# Output of a DFT surrogate for known or invented materials

[ML-HSE] Pa5Ge3Te12 (P6_3/mcm): predicted band gap = 0.00 eV